Estimated by a model fitted to DFT

According to ML-predicted r2SCAN+rVV10, Au(001) deposited on rock salt-structured LiF(001) (remark: this method failed a lab check: a work of adhesion's change between two substrates) has a separation work of 0.5 J/m^2.
At the ML-predicted r2SCAN+rVV10 level, the fcc Au(110)/cubic HfPdSn(110) interface (remark: this method failed a lab check: work of separation) shows an ideal work of separation (W_sep) of 2.8 J/m^2.
According to ML-predicted r2SCAN+rVV10, P63/mmc Zr2InN(0001) on Fm-3m Fe3Si(100) has an ideal work of separation (W_sep) of 4.2 J/m^2.
According to ML-predicted r2SCAN+rVV10, the rhombohedral Pd20Te7(11-20)/hexagonal TlInS2(0001) interface (remark: this method failed a lab check: work of separation) has an ideal work of separation (W_sep) of 0.9 J/m^2.
At the ML-predicted r2SCAN+rVV10 level, the rhombohedral BiI3(0001)/rhombohedral TlErS2(0001) interface shows an ideal work of separation (W_sep) of 0.2 J/m^2.
At the ML-predicted r2SCAN+rVV10 level, the hexagonal MoN(11-20)/orthorhombic Ta3N5(110) interface (remark: this method failed a lab check: work of separation) shows an ideal work of separation (W_sep) of 2.6 J/m^2.
At the ML-predicted r2SCAN+rVV10 level, Pb(111) deposited on Si-terminated W5Si3-structured W5Si3(110) (remark: this method has passed no lab check, and failed one on pairs that react) shows a separation work of 1.1 J/m^2.
According to ML-predicted r2SCAN+rVV10, the hcp Tl(10-11)/trigonal La2O3(0001) interface (remark: this method failed a lab check: work of separation) has an ideal work of separation (W_sep) of 0.5 J/m^2.
At the ML-predicted r2SCAN+rVV10 level, the hexagonal PtSn(10-10)/tetragonal BaNb4O6(100) interface shows an ideal work of separation (W_sep) of 2.2 J/m^2.
According to ML-predicted r2SCAN+rVV10, the cubic RbBr(110)/cubic BAs(110) interface has an ideal work of separation (W_sep) of 0.5 J/m^2.
According to ML-predicted r2SCAN+rVV10, the fcc Cu(110)/orthorhombic YSi(010) interface has an ideal work of separation (W_sep) of 2.6 J/m^2.
According to ML-predicted r2SCAN+rVV10, C2/m CuAl(11-2) on Fm-3m PbSe(110) (remark: this method failed a lab check: work of separation) has an ideal work of separation (W_sep) of 1.2 J/m^2.
According to ML-predicted r2SCAN+rVV10, the orthorhombic W2C(101)/orthorhombic CaBr2(100) interface (remark: this method failed a lab check: work of separation) has an ideal work of separation (W_sep) of 0.9 J/m^2.
At the ML-predicted r2SCAN+rVV10 level, Pm-3m CoGa(110) on P-3m1 SrZn2As2(0001) (remark: this method failed a lab check: work of separation) shows an ideal work of separation (W_sep) of 1.5 J/m^2.
According to ML-predicted r2SCAN+rVV10, the α-W(110)/tetragonal CaO2(001) interface (remark: this method failed a lab check: work of separation) has an ideal work of separation (W_sep) of 6.9 J/m^2.
According to ML-predicted r2SCAN+rVV10, the C49 ZrSi2(010)/orthorhombic Ag3Sn(001) interface has an ideal work of separation (W_sep) of 2.1 J/m^2.
According to ML-predicted r2SCAN+rVV10, the trigonal TiTe2(0001)/tetragonal CoGa3(100) interface has an ideal work of separation (W_sep) of 0.8 J/m^2.
At the ML-predicted r2SCAN+rVV10 level, AgMg(110) deposited on rock salt-structured TiN(110) (remark: this method has passed no lab check, and failed one on pairs that react) shows a separation work of 2.2 J/m^2.
At the ML-predicted r2SCAN+rVV10 level, the cubic TiN(100)/tetragonal ThOSe(001) interface (remark: this method failed a lab check: work of separation) shows an ideal work of separation (W_sep) of 0.9 J/m^2.
At the ML-predicted r2SCAN+rVV10 level, Pb(001) on KTaO3(110) (cubic perovskite structure) (remark: this method failed a lab check: a work of adhesion's change between two substrates) shows a separation work of 0.4 J/m^2.
According to ML-predicted r2SCAN+rVV10, the tetragonal Pd4Se(110)/CrB-type NiB(010) interface has an ideal work of separation (W_sep) of 3.9 J/m^2.
At the ML-predicted r2SCAN+rVV10 level, the cubic ZrRh3(100)/rhombohedral Bi(0001) interface shows an ideal work of separation (W_sep) of 2.4 J/m^2.
According to ML-predicted r2SCAN+rVV10, the α-W(110)/cubic Fe(111) interface has an ideal work of separation (W_sep) of 4.8 J/m^2.
According to ML-predicted r2SCAN+rVV10, the hexagonal Cd(0001)/orthorhombic YSi(010) interface has an ideal work of separation (W_sep) of 1.5 J/m^2.